* Ta2O5–Al2O3–Ga2O3 glass (67 mol% Ta2O5, 29 mol% Al2O3, 4 mol% Ga2O3): ML-r2SCAN with HSE06's shift (remark: a learned potential made the glass; this method failed a lab check) predicted Tauc band gap 4.80 eV
* monolayer GaSe/Ru(11-20): ML-r2SCAN+rVV10 unrelaxed W_sep 1.56 J m-2
* In2AsP(001)–InBi interface: ML-r2SCAN with HSE06 band edges (remark: this method failed a lab check) barrier height Φ_Bn 0.08 eV
* BaTeSO2 (P-1): ML-HSE06 hybrid DFT predicted band gap 3.31 eV
* ScInSi2Se6 (R3), neutral vacancy on the Se sublattice, Se-rich conditions: ML-r2SCAN+rVV10 defect formation enthalpy ΔH_f 2.42 eV
* U2CoGa8 (P4/mmm): ML-r2SCAN meta-GGA shear modulus of elasticity 66 GPa
* V9Ga2Sn (Pmmm), pair of Ga_Sn and Sn_Ga antisite defects, charge: 0: ML-r2SCAN meta-GGA formation energy of a close antisite pair -0.07 eV
* Sn20H18CdP2O10 (P-1): ML-r2SCAN+rVV10 electron effective mass m* 0.90 m_0